Crystal	Space group	Case	Method	Remark	Result
trigonal Co3Mn8O26S2	P-31m, #162	-	ML-hybrid DFT (HSE06)	-	estimated energy gap 2.2 eV
tetragonal AgCr7NNi7	P4/mmm, #123	-	ML-DFT (r2SCAN)	without LO-TO splitting	maximum zone-center phonon frequency (no LO-TO splitting) 549 1/cm
tetragonal NdNi2Sb2(103) surface	I4/mmm, #139	-	ML-RPBE	-	E_ad of N using RPBE 0.6 eV
a-La20.4Al6Hf6Si5.3O62.3	-	-	ML-r²SCAN with HSE06's shift	a learned potential made the glass; this method failed a lab check	estimated optical band gap E_g from the Tauc plot 5.6 eV
orthorhombic FeHf3O(021) surface	Cmcm, #63	-	ML-DFT (LDA)	-	work function Φ 3.9 eV
triclinic FInO3Ti(10-1) surface	P-1, #2	-	ML-DFT (r2SCAN)	-	specific surface energy 0.8 J/m2
InGaO3(0001) on a Cu2CdSnS4(001) substrate	-	-	ML-r²SCAN+rVV10 with HSE06 band edges	-	valence band offset ΔE_v (positive if lower in Cu2CdSnS4) -2.9 eV
CuCdAlS3	C2221	(110) surface	ML-DFT (r2SCAN)	-	specific surface energy 0.5 J/m2
orthorhombic Hf2O5Sr	Amm2, #38	hafnium on the strontium site	ML-r²SCAN with HSE06 band edges	further charges may be stable	(+1/0) donor level above the valence band 4.9 eV
Fm-3m MgSe(100) on P63mc CdSe(11-20)	-	-	ML-r²SCAN+rVV10	this method failed a lab check	interfacial work of separation 0.4 J/m2
interface between Pd(111) and Li2O(111)	-	-	ML-r²SCAN+rVV10 with HSE06 band edges	-	E_c − E_F at the interface 5.2 eV
YPd3(100)/ZrS2(0001)	-	-	ML-r²SCAN+rVV10	this method failed a lab check	interfacial work of separation 1.6 J/m2
orthorhombic Pd2PtSr6	Pnnm, #58	-	ML-DFT (r2SCAN)	-	modulus of rigidity (G) 12 GPa
monoclinic AsGeMgP	Cc, #9	scandium at the magnesium position	ML-hybrid DFT (HSE06)	further charges may be stable	(0/-1) acceptor level above the valence band 1.8 eV
amorphous Pr0.9Ga0.1O1.5/GaN gate stack	-	-	ML-r²SCAN with hybrid band edges	a learned potential made the glass; this method failed a lab check; 4f levels left out	ΔE_c (Pr0.9Ga0.1O1.5 relative to GaN) 1.4 eV
orthorhombic BaSb2Te4	Cccm, #66	-	ML-hybrid DFT (HSE06)	-	estimated energy gap 0.5 eV
tetragonal AlCaHfIr2	I-4m2, #119	-	ML-DFT (r2SCAN)	-	orientation-averaged linear expansion coefficient α(300 K) 8 ppm/K
AlP0.1875As0.8125/AlAs heterojunction on InP(001)	-	-	ML-HSE06 + spin-orbit coupling	this method failed a lab check	valence band offset ΔE_v (positive if lower in AlAs) 0.0 eV
hexagonal Cs4GaH15In3	P-6, #174	-	ML-hybrid DFT (HSE06)	-	estimated energy gap 2.7 eV
amorphous Ho0.6Mg0.4O1.3/4H-SiC gate stack	-	-	ML-r²SCAN with hybrid band edges	a learned potential made the glass; this method failed a lab check; 4f levels left out	ΔE_c (Ho0.6Mg0.4O1.3 relative to 4H-SiC) -0.1 eV
HgF2(110) on a MoSe2(0001) substrate	-	-	ML-r²SCAN+rVV10 with HSE06 band edges	-	valence band offset ΔE_v (positive if lower in MoSe2) -2.0 eV
orthorhombic MoTa(151) surface	Cmmm, #65	-	ML-DFT (r2SCAN)	-	work function Φ 4.2 eV
orthorhombic CsF6GaMn	Imma, #74	-	ML-PBEsol+U	-	electronic part of the relative permittivity (ε_el) 2.3
ScIn3Se6	P3m1	-	ML-r²SCAN+rVV10	-	formation enthalpy -1.0 eV/atom
hexagonal O2SSc2	P63/mmc, #194	hydrogen at the oxygen position	ML-r²SCAN with HSE06 band edges	further charges may be stable	(0/-1) acceptor level above the valence band 2.5 eV
monoclinic C14H14Cl2N4Pb	P2/c, #13	-	ML-hybrid DFT (HSE06)	-	estimated energy gap 3.0 eV
a-Zr32.2Al1.3O66.4	-	-	ML-r²SCAN with HSE06's shift	a learned potential made the glass; this method failed a lab check	estimated optical band gap E_g from the Tauc plot 5.1 eV
GaAs/GaSb0.25As0.75 heterojunction on Ge(110)	-	-	ML-HSE06 + spin-orbit coupling	this method failed a lab check	conduction band offset ΔE_c (positive if lower in GaAs) 0.1 eV
tetragonal Ag2Cs6Ge6Y3Zr6(001) surface	I4/mmm, #139	-	ML-DFT (r2SCAN)	-	work function Φ 1.8 eV
triclinic C21H16ClNO	P-1, #2	neutral oxygen vacancy defect, O-rich conditions	ML-DFT (r2SCAN)	-	E_form 3.2 eV
tetragonal Si31Ti	P4/nmm, #129	-	ML-DFT (r2SCAN)	without LO-TO splitting	maximum zone-center phonon frequency (no LO-TO splitting) 517 1/cm
C8H11ClCoN3O5P	C2/m	-	ML-r²SCAN+rVV10	-	hole mass 19 mₑ